{"formula": "non-crystalline Al-Bi-Ta-O (cation ratio Al:Bi:Ta = 49:34:17)", "xc": "ML-r²SCAN+rVV10", "remark": "a learned potential made the glass", "tensile modulus [GPa]": 86}
{"formula": "amorphous Mo51Zr33Ge16 oxide", "xc": "ML-r²SCAN+rVV10", "remark": "a learned potential made the glass", "tensile modulus [GPa]": 59}
{"formula": "non-crystalline germanium-antimony-tellurium (30 at.% Ge, 46 at.% Sb and 24 at.% Te)", "xc": "ML-r²SCAN+rVV10", "remark": "a learned potential made the glass", "tensile modulus [GPa]": 34.1}
{"formula": "amorphous N39Si27H34 at 2.112 g/cm³", "xc": "ML-r²SCAN+rVV10", "remark": "a learned potential made the glass", "tensile modulus [GPa]": 91}